* monoclinic As8H5NO6 in C2/c: ML-r2SCAN+rVV10 hole effective mass m_h* 3.1 m_0